- KTaxNb1−xO3 (x = 0.75)/PbSnO3 interface, (001) orientation, at the in-plane lattice constant of Ba0.5Pb0.5Hf0.75Ti0.25O3: an ML model of a dielectric-dependent hybrid+SOC (remark: this method failed a lab check) valence band offset of KTa0.75Nb0.25O3 with respect to PbSnO3 -0.31 eV
- amorphous silicon-arsenic-antimony-selenium (19 at.% Si, 20 at.% As, 19 at.% Sb and 42 at.% Se): ML-r2SCAN+D3 (remark: a learned potential made the glass) E_form -0.16 eV/atom
- columbium, gallium dissolved at low concentration: ML-r2SCAN solution energy relative to the elemental solute -0.79 eV
- Lu2CBr2 (P-3m1): ML-r2SCAN+rVV10 effective mass of a hole (m*h) 1.31 mₑ